{"compound": "Sr2AsCl", "space_group": "I41/amd, No. 141", "method": "ML-HSEsol", "ε(0)": 12.7}
{"compound": "Sr2ZnHfO5 (strontium zinc hafnium oxide)", "space_group": "Cmc21, No. 36", "method": "ML-r²SCAN", "ε(0)": 19.1}
{"compound": "ZnNi3Fe4O10", "space_group": "P1", "method": "ML-r²SCAN+U, with HSE06's ε∞", "ε(0)": 14.2}
{"compound": "Tm2ScCr2AgS8", "space_group": "C2/m, No. 12", "method": "ML-r²SCAN and r²SCAN+rVV10", "ε(0)": 15.9}
{"compound": "KPO3", "space_group": "Pnma", "method": "ML-r²SCANh", "ε(0)": 5.11}
{"compound": "Cs2LaAmC4O12", "space_group": "C2/c, No. 15", "method": "ML-r²SCAN", "ε(0)": 8.8}
{"compound": "Ca2IrTaO6 (calcium iridium tantalum oxide)", "space_group": "C2/m, No. 12", "method": "ML-r²SCAN", "ε(0)": 19.8}
{"compound": "CsCa4LaSi2Mo2O16", "space_group": "P2/c, No. 13", "method": "ML-r²SCAN", "ε(0)": 13.1}
{"compound": "V8Fe3Ni2O25 (vanadium iron nickel oxide)", "space_group": "C2/c, No. 15", "method": "ML-r²SCAN+U and HSE06", "ε(0)": 10.4}
{"compound": "BiGaTeO6", "space_group": "P-31c, No. 163", "method": "ML-r²SCAN", "ε(0)": 25.4}
{"compound": "Ca2Al6O11 (calcium aluminum oxide)", "space_group": "P-31m, No. 162", "method": "ML-r²SCAN+rVV10", "ε(0)": 9.5}
{"compound": "Ba2CdSe3 (barium cadmium selenide)", "space_group": "Pnma, No. 62", "method": "ML-r²SCAN and r²SCAN+rVV10", "ε(0)": 12.6}